- triclinic Ag₄CaF₆ (P1, #1): ML-r2SCAN heat of formation -1.94 eV atom⁻¹